compound, space group, case, method, remark, result
MoRb2O2S2, "C2/c, #15", -, ML-r2SCAN+rVV10, -, hole mass 2.3 mₑ
single-layer SnS contacted by graphite, -, -, ML-r2SCAN+rVV10, -, unrelaxed separation energy per unit area 0.3 J/m²
2L-NbTe2, -, -, ML-r2SCAN+rVV10, this method failed a lab check, work of adhesion 0.45 J/m²
tetragonal Pt2Si(101)/rhombohedral NiBr2(0001) stack, -, -, ML-r2SCAN+rVV10 with HSE06 band edges, this method failed a lab check, Schottky barrier to the conduction band 1.1 eV
UAgBa3S6, "R-3c, #167", -, ML-HSE06, -, estimated bandgap 2.4 eV
Pt(PS4)F, C2/m, "(31-1) surface, from the bulk band edges", ML-r²SCAN, -, IP 6.6 eV
CuAs2O6, R-3, -, ML-r²SCAN, -, direction-averaged coefficient of linear thermal expansion (CLTE) at 300 K 8 ×10⁻⁶ K⁻¹
LaZn5 on top of AlP(110), -, -, ML-r²SCAN, -, specific interface energy γi 0.5 J/m²
Gd2(ON2)3, R-3c, "(10-11) surface, from the bulk band edges", ML-r²SCAN, -, IP 6.8 eV
Y2RhSe6, "Cmmm, #65", -, ML-r2SCAN+rVV10, -, intraband plasma frequency 4.2 eV
amorphous Zr0.56Mo0.29Cu0.05N0.1, -, -, ML-r²SCAN, a learned potential made the glass; the modulus is about 15% above a fully relaxed glass's, Young's modulus (Y) 101 GPa
a-Al2O3 with a W3Lu metal gate, -, -, ML-r²SCAN, a learned potential made the glass, unrelaxed interfacial separation energy per unit area 3.1 J/m²
ZrNI bilayer (space group No. 59), -, -, ML-r2SCAN+rVV10, this method failed a lab check, work of adhesion 0.26 J/m²
amorphous Pd49H36N15 at 2.368 g/cm³, -, -, ML-r2SCAN+rVV10, a learned potential made the glass, Young's modulus (Y) 111 GPa
Pd2YBa3O9, "P6_3/mmc, #194", "neutral Y vacancy, Y-rich limit", ML-r²SCAN, -, defect formation energy 11.3 eV
amorphous B67Si17Al16 oxide, -, -, ML-r²SCAN, a learned potential made the glass, static dielectric constant 3.9
Co2La3Si4, "C2/m, #12", -, ML-r²SCAN, -, compression modulus 87 GPa
GeMo9As15, "P-1, #2", -, ML-r2SCAN+rVV10, -, estimated bandgap 0.0 eV
LaMn4Ge6, Cm, (11-2) surface, ML-RPBE, -, DFT-RPBE adsorption energy E_ads of H -0.2 eV
amorphous Sr0.53P0.26W0.17Zn0.04O1.73, -, -, ML-r2SCAN with HSE06's shift, a learned potential made the glass; this method failed a lab check, estimated Tauc gap energy ET 4.8 eV
(0001)-oriented Sn3Ba5 surface, "P6_3/mcm, #193", -, ML-r2SCAN+rVV10, -, work function 2.1 eV
crystalline Hf3Ru on amorphous HfO2 with 2 O/nm² between them, -, -, ML-r²SCAN, a learned potential made the glass, unrelaxed interfacial separation energy per unit area 3.9 J/m²
SnSr2BaS4, "Cm, #8", -, ML-r²SCAN, -, average electron effective mass 0.5 mₑ
MnZn2CuSe4, "I-42m, #121", -, ML-r²SCAN, -, E_form -0.7 eV per atom
MgYAuTe2Se, C2/m, -, ML-HSE06, -, estimated bandgap 1.2 eV
SnP4S8, "F-43m, #216", -, ML-r²SCAN, without LO-TO splitting, maximum zone-center phonon frequency (no LO-TO splitting) 426 1/cm
Sc13CuSe3S14, P63mc, -, ML-r²SCAN, -, elastic shear modulus 48 GPa
amorphous Zn9Si65Te26, -, -, ML-r2SCAN+rVV10, a learned potential made the glass, Young's modulus (Y) 60 GPa
Be2SrB2TeO9, "P1, #1", -, ML-r²SCAN, -, direction-averaged coefficient of linear thermal expansion (CLTE) at 300 K 5 ×10⁻⁶ K⁻¹
Cd2SSe, P-4m2, (112) surface, an ML model of the study of adsorption in HSE06 (starting from r2SCAN's structures), -, H adsorption energy (HSE06) 1.2 eV
Nd2OSF2, "P6_3/m, #176", -, ML-r²SCAN, -, hole mass 2.2 mₑ
ZnAlSiB, "P2/m, #10", -, "ML-r2SCAN, from the Fermi surface", -, mean plasma frequency 5.3 eV